Calculated results with some random noise added

According to approximate hybrid DFT (HSE06), C on Si's site next to O on C's site in 4H-SiC (space group P63mc) has a pair binding energy (isolated defects minus complex) for Fermi level at the conduction band minimum of 1.82 eV.
At the approximate hybrid DFT (HSE06) level, N substituting for O complexed with N substituting for O in monoclinic hafnium oxide (space group P21/c, No. 14) shows a transition level ε(+2/+1) measured from the VBM of 2.55 eV.
According to approximate hybrid DFT (HSE06), C on O's site next to Zr on Al's site in alpha-Al2O3 (space group R-3c) (remark: C_O–Zr_Al(+5) may not be converged; the host may rearrange around C_O–Zr_Al(+5); C_O(+4) may not be converged) has a pair binding energy (isolated defects minus complex) for (C_O–Zr_Al) (q = +5) from C_O (q = +4) + Zr_Al (q = +1) of -1.67 eV.
According to approximate hybrid DFT (HSE06), Sc substituting for Zr complexed with Ti substituting for Zr in monoclinic zirconia (space group P21/c, No. 14) has a transition level ε(-1/-2) measured down from the CBM of 0.97 eV.